Machine-learning estimates, not calculations

Calculations on the Cu_Zn-O_i pair in wurtzite ZnO (space group P63mc) with surrogate HSE06 yield a binding energy (positive if they attract) (Cu_Zn(0) + O_i(+1) → Cu_Zn–O_i(+1)) of 0.62 eV.
Calculations on boron substituting for lanthanum paired with copper on the lanthanum site in hexagonal La2O3 (space group P-3m1) with ML-predicted HSE06 yield a binding energy (positive if they attract) (B_La(0) + Cu_La(-1) → B_La–Cu_La(-1)) of 0.57 eV.
With ML-estimated HSE06, we obtain for substitutional Si on the Al site paired with P substituting for Al at nearest-neighbour distance in wurtzite AlN a complex binding energy, P_Al(0) + Si_Al(+1) → P_Al–Si_Al(+1) of 0.39 eV.
Calculations on a nearest-neighbor pair of a H interstitial and Te in place of one O atom in beta-Ga2O3 (space group C2/m) with estimated HSE06 yield a E_B (neutral) of 0.13 eV.
With estimated HSE06, we obtain for Mo on Hf's site next to a vacancy of O in monoclinic HfO2 (space group P21/c) a fixed-charge binding energy for Mo_Hf(+2) + v_O(+2) → Mo_Hf–v_O(+4) of -0.84 eV.
With ML-HSE06, we obtain for a single Fe interstitial in the first coordination shell of a single Al atom replacing B in h-BN a binding energy of the complex formed via Al_B(0) + Fe_i(0) → Al_B–Fe_i(0) of 1.24 eV.
With estimated HSE06, we obtain for B on In's site next to Sn on In's site in In0.5Ga0.5As, with In and Ga in alternate (001) planes (the real alloy is mostly random) a binding energy for B_In(0) + Sn_In(+1) → B_In–Sn_In(+1) of -0.05 eV.
With ML-HSE06, we obtain for a complex of substitutional Ge on the Zr sublattice and a missing Zr atom in Hf0.5Zr0.5O2 in hafnia's polar orthorhombic form, with Hf and Zr in alternate (001) planes a neutral-state association energy of 0.71 eV.